Estimated by a model fitted to DFT

Fd-3m TiW(111) [bcc (111)] on top of P-6m2 ZrTe(11-20)
functional: ML-estimated r²SCAN+rVV10
work of separation (WoS): 2.8 J m⁻²

N-terminated antiperovskite-structured Ti3AlN(001) with an In(101) overlayer
functional: ML-estimated r²SCAN+rVV10
remark: this method has passed no lab check, and failed one on pairs that react
interfacial cleavage energy: 1.8 J m⁻²

I4/mmm ZrAl3(001) on top of Pm-3n Nb3Sn(100)
functional: ML-estimated r²SCAN+rVV10
work of separation (WoS): 3.1 J m⁻²

Pm-3m TmIn3(100) on top of Pm-3m Sr3BiN(100)
functional: ML-estimated r²SCAN+rVV10
remark: this method failed a lab check: work of separation
work of separation (WoS): 1.2 J m⁻²